crystal & method & remark & n-type SBH [eV] \\
\hline
HfAl3 on InGaAs2(001) & ML-r²SCAN with HSE06 band edges & this method failed a lab check & -0.19 \\
ZrOs on 4H-SiC(000-1) & ML-r²SCAN with HSE06 band edges & this method failed a lab check & 1.85 \\
Pd$_2$Ga/3C-SiC (001) Schottky junction & ML-r²SCAN with HSE06 band edges & this method failed a lab check & 0.76 \\
GdSi/InGaAs$_2$ (110) Schottky junction & ML-r²SCAN with HSE06 band edges & this method failed a lab check; 4f levels left out & -0.19 \\
Ti$_2$Ga$_3$/ZnO (000$\bar{1}$) Schottky junction & ML-r²SCAN with HSE06 band edges & this method failed a lab check & 0.16 \\
Ti$_2$Cu$_3$/AlSb (110) Schottky junction & ML-r²SCAN with HSE06 band edges & this method failed a lab check & 0.78 \\
LaC$_2$/GaN (0001) Schottky junction & ML-r²SCAN with HSE06 band edges & this method failed a lab check & 0.40 \\
Pt2Ge on ZnO(000-1) & ML-r²SCAN with HSE06 band edges & this method failed a lab check & 0.28 \\